Rough figures, taken from calculations and perturbed at random

compound	symmetry	case	functional	remark	result
4H-silicon carbide	-	Ga replacing Si neighboring S replacing C (Ga_Si–S_C)	approximate HSE	at or just beyond a band edge in HSE06	acceptor level (0/-) above Ev 3.15 eV
monoclinic hafnium oxide	P21/c, monoclinic	Cu_i diffusion, q = +1	approximate r²SCAN	-	migration barrier within the (1 0 0) plane 2.33 eV
diamond cubic silicon	Fd-3m, cubic	substitutional Au neighboring substitutional In (Au_Si–In_Si)	approximate HSE	-	double acceptor level (-/2-) above Ev 0.25 eV
bixbyite indium oxide	Ia-3, cubic	Ti replacing In neighboring an O vacancy defect (Ti_In–Vac_O)	approximate HSE	-	pair binding energy for neutral defects (isolated defects minus complex) -0.78 eV
α-gallium nitride	-	Fe replacing Ga neighboring H in an interstitial position (Fe_Ga–H_i)	approximate HSE	-	pair binding energy for Fe_Ga (q = -1) + H_i (q = +1) ⇌ (Fe_Ga-H_i) (q = 0) (isolated defects minus complex) 1.91 eV
fcc aluminum	Fm-3m, cubic	vacancy-mediated vanadium diffusion on the Al sublattice	approximate r²SCAN	-	3D migration barrier 1.9 eV
InGaZnO4 (IGZO)	P2/m, monoclinic	N replacing O neighboring a Zn vacancy defect (N_O–Vac_Zn), long-range-ordered alloy	approximate HSE	the host may rearrange around N_O–v_Zn(0); N_O–v_Zn can rearrange into a lower defect; the host may rearrange around v_Zn(0)	pair binding energy for neutral defects (isolated defects minus complex) 1.77 eV
HfZrO4	Pc	Al on Zr's site next to C on O's site, an ordered alloy	approximate HSE	-	pair binding energy for Al_Zr (q = -1) + C_O (q = -2) ⇌ (Al_Zr-C_O) (q = -3) (isolated defects minus complex) -0.67 eV
θ-alumina	C2/m, monoclinic	Hf replacing Al neighboring Mg replacing Al (Hf_Al–Mg_Al)	approximate HSE	-	donor level (+/0) above Ev -0.06 eV
zinc-blende GaAs	F-43m	Mg on Ga's site next to Si on Ga's site	approximate HSE	-	pair binding energy for Mg_Ga (q = -1) + Si_Ga (q = +1) ⇌ (Mg_Ga-Si_Ga) (q = 0) (isolated defects minus complex) 0.33 eV
hexagonal La2O3	P-3m1	F on O's site next to N on O's site	approximate HSE	the host may rearrange around F_O–N_O(+5); F_O–N_O(+5) may not be converged; N_O(+4) may not be converged	pair binding energy for F_O (q = +1) + N_O (q = +4) ⇌ (F_O-N_O) (q = +5) (isolated defects minus complex) -0.27 eV
SiO2	P3221	Ag migration by the interstitial mechanism, α-quartz, charge +1	approximate r²SCAN	-	Em along [0 0 1] 0.33 eV
tetragonal tin monoxide	P4/nmm, tetragonal	Co_i diffusion, q = +1, unpaired electrons: 2	approximate HSE	-	migration barrier within the (0 0 1) plane 0.14 eV
Si2N2O	Cmc21	vacancy of N next to a vacancy of Si	approximate HSE	v_N–v_Si(-1) can rearrange into a lower defect; v_N–v_Si(-2) can rearrange into a lower defect; v_N–v_Si can rearrange into a lower defect	double acceptor level (-/2-) above Ev 3.05 eV
germanium-I	-	vacancy neighboring F in an interstitial position (Vac_Ge–F_i)	approximate HSE	-	acceptor level (0/-) above Ev 0.45 eV
β-gallium oxide	-	Mg replacing Ga neighboring Sn replacing Ga (Mg_Ga–Sn_Ga)	approximate HSE	-	pair binding energy for neutral defects (isolated defects minus complex) 3.98 eV
β-silicon nitride	P63/m, hexagonal	Sn_i diffusion, q = +2	approximate r²SCAN	-	Em along [0 0 1] 0 eV
bulk 2H-molybdenum disulfide	P63/mmc, hexagonal	Sn_i diffusion, q = 0, unpaired electrons: 2	approximate r²SCAN	r2SCAN's barrier changed by -0.24 eV from the smaller supercell to the larger, so it may not be converged in the cell's size; In r2SCAN, at the lowest form, 2.0 electrons are in levels that lie above the host's conduction edge or under 0.15 eV below it, so they may be the host's, and the defect may not hold this charge there; In r2SCAN, at the highest saddle, 1.0 electrons are in levels that lie above the host's conduction edge or under 0.15 eV below it, so they may be the host's, and the defect may not hold this charge there; If the spin changes on the way, to 0 unpaired electrons, the barrier in r2SCAN could be as low as 0.82 eV	migration barrier within the (0 0 1) plane 1.1 eV
zircon-type hafnium silicate	-	P replacing Si neighboring H in an interstitial position (P_Si–H_i)	approximate HSE	-	pair binding energy for P_Si (q = +1) + H_i (q = +1) ⇌ (P_Si-H_i) (q = +2) (isolated defects minus complex) -0.17 eV
zinc-blende SiGe	-	P replacing Ge neighboring H in an interstitial position (P_Ge–H_i), long-range-ordered alloy	approximate HSE	-	pair binding energy for Fermi level in the middle of the gap (isolated defects minus complex) 0.7 eV
AlN	P63mc	Mg migration by the vacancy mechanism, wurtzite, on Al's site, paired with a vacancy of Al, charge -4	approximate HSE	The guest and the vacancy have formal charges of one sign, so they may repel, and be kept together only by the definition	migration barrier within the (0 0 1) plane 1.99 eV
bixbyite yttrium oxide	Ia-3, cubic	Cl_i diffusion, q = -1	approximate r²SCAN	-	3D migration barrier 1.39 eV